O4 Pb2 Zr1(001) surface (P4_2/mbc, tetragonal), from the bulk band edges | ML-r2SCAN | valence band maximum below the vacuum level 4.86 eV
Bi1 Cs2 Na1(110) surface (Cmcm, orthorhombic), from the bulk band edges | ML-r2SCAN+rVV10 | valence band maximum below the vacuum level 2.20 eV